Q: What does ML-r2SCAN give for Be and Si on each other's sites in BeSiAs2 [I-42d] (charge: 0)?
A: The energy cost of swapping two nearby atoms is 0.96 eV.

Q: What does ML-r2SCAN give for a solid solution of molybdenum in iridium at a temperature of 500 K?
A: The intergranular segregation free energy is -0.16 eV.

Q: What does ML-HSE06+SOC give for a GaAs₀.₁₈₇₅P₀.₈₁₂₅/AlAs heterostructure, pseudomorphic on GaAs(001) (remark: this method failed a lab check)?
A: The barrier height for electrons going from GaAs₀.₁₈₇₅P₀.₈₁₂₅ to AlAs is -0.02 eV.

Task: estimate the ML model of a dielectric-dependent hybrid+SOC result for a KTaO₃/LaScO₃ heterostructure, pseudomorphic on NdScO₃(001) (remark: this method failed a lab check).
Answer: barrier height for holes going from KTaO₃ to LaScO₃ -0.02 eV